| Formula | Symmetry | Theory | ε(0) |
|---|---|---|---|
| Nb$_{2}$Se$_{2}$S$_{3}$ | I-4 | ML-r²SCAN+U | 14 |